Machine-learning estimates for known or invented materials (not simulated directly)

ML-r²SCAN predicts that Ba2YScIn3 [P4/mmm] has a C13 of 27 GPa. ML-r²SCAN predicts that Ba2Sr3Ag2 [C2/m, monoclinic] has a C13 of 9 GPa. ML-r²SCAN gives Sm2Zn17 [R-3m] a C13 of 47 GPa. ML-r²SCAN predicts that Au3Fe2 [P4/mbm, tetragonal] has a C13 of 125 GPa. ML-r²SCAN predicts that CaY3Sb6Se2 [C2/m, monoclinic] has a C13 of 35 GPa. ML-r²SCAN gives Ta5Mn3 [P4/mmm, tetragonal] a C13 of 144 GPa. ML-r²SCAN gives Ca2BePt3Ru4 [P-4m2, tetragonal] a C13 of 119 GPa. ML-r²SCAN predicts that Zr3InFeB4 [Fdd2, orthorhombic] has a C13 of 84 GPa. ML-r²SCAN gives Y2GaFe2 [C2/m, monoclinic] a C13 of 46 GPa. ML-r²SCAN gives MgNi2Al2 [P4/mbm, tetragonal] a C13 of 82 GPa. ML-r2SCAN+rVV10 predicts that Ce(SO4)2·4H2O [Fddd, orthorhombic] has a C13 of 31 GPa. ML-r²SCAN gives Sr3LaRh8 [R3m, rhombohedral] a C13 of 93 GPa.